Surrogate-model predictions for known or invented materials:

We ran ML-r²SCAN+rVV10 on bilayer WSe2 (group 160) (remark: this method failed a lab check) and found that its work of separation is 0.350 J/m². When 2L-AgInP₂Se₆ is calculated with ML-r²SCAN+rVV10 (remark: this method failed a lab check), the work of separation is 0.266 J/m². We ran ML-r²SCAN+rVV10 on 2L-MnO₂Ba₂ (remark: this method failed a lab check) and found that its work of separation is 0.371 J/m². When 2L-HfVSe₄ is calculated with ML-r²SCAN+rVV10 (remark: this method failed a lab check), the work of separation is 0.328 J/m².